| Compound | Space group | Theory | Remark | Result |
|---|---|---|---|---|
| 1L-MoSe$_{2}$–a-Y$_{0.6}$Ta$_{0.4}$O$_{1.9}$ interface | - | ML-r²SCAN with hybrid band edges | a learned potential made the glass; this method failed a lab check | conduction-edge offset (barrier for electrons) 2.1 eV |
| rhombohedral Sr$_{12}$Co$_{7}$Ga | R$\bar{3}$ | ML-DFT-r2SCAN | - | ΔE$_{f}$ 0.1 eV/atom |
| tetragonal Ti$_{5}$Te$_{4}$(110)/kesterite Cu$_{2}$ZnSnS$_{4}$(100) interface | - | ML-r²SCAN+rVV10 with HSE06 band edges | this method failed a lab check | Schottky barrier Φ$_{n}$ 0.4 eV |
| tetragonal CrTa$_{3}$O$_{10}$ | P$\bar{4}$m2 | ML-r²SCAN+U+rVV10 | - | predicted E$_{gap}$ 0.2 eV |
| bcc Li(110)/orthorhombic P$_{2}$O$_{5}$(100) | - | ML-r²SCAN+rVV10 | this method failed a lab check | work of separation 0.9 J m-2 |
| amorphous Zr86Y14 oxide | - | ML-r²SCAN with HSE06's shift | a learned potential made the glass; this method failed a lab check | predicted optical band gap (Tauc) 5.1 eV |
| monoclinic RuIn$_{15}$Bi$_{8}$As$_{8}$ | C2 | ML-r²SCAN+rVV10 | - | ΔE$_{f}$ -0.1 eV/atom |
| aluminum silicon germanium oxide glass (Si/(Al+Si+Ge) = 0.41, Ge/(Al+Si+Ge) = 0.07) | - | ML-r²SCAN+rVV10 | a learned potential made the glass | energy of formation -3.0 eV/atom |
| hexagonal TiMo$_{2}$In$_{2}$As$_{2}$(11$\bar{2}$0) surface | P6$_{3}$/mmc | ML-DFT-r2SCAN | - | E$_{ads}$(H) from r2SCAN -0.7 eV |
| rhombohedral Rb$_{4}$MgAt$_{6}$ | R$\bar{3}$c | ML-r²SCAN+rVV10 | - | hole effective mass 2.9 m0 |
| orthorhombic TiMnZnGa | Pmmm | ML-DFT-r2SCAN | - | G 67 GPa |
| interface between TiN and Ge(001) | - | ML-DFT-r2SCAN | - | interface energy per unit area 1.9 J m-2 |